Estimates for ideal, clean interfaces

When a ThSe(100) (Fm3̄m)/Ag₃PO₄(100) (P4̄3n) stack is calculated with ML-predicted r2SCAN+rVV10 (remark: this method failed a lab check: work of separation), the separation work is 2.55 J/m2. When Rh(001) on Si-ended W5Si3(110) (W5Si3 structure) is calculated with ML-predicted r2SCAN+rVV10 (remark: this method has passed no lab check, and failed one on pairs that react), the ideal work of separation (W_sep) is 4.9 J/m2. When Ni(111) on a VC(110) (rock salt type) substrate is calculated with ML-predicted r2SCAN+rVV10 (remark: this method has passed no lab check, and failed one on pairs that react), the ideal work of separation (W_sep) is 4.79 J/m2. When a ZrO₂(101) (P4₂/nmc)/Pr₂O₂Se(0001) (P3̄m1) stack is calculated with ML-predicted r2SCAN+rVV10, the separation work is 1.55 J/m2.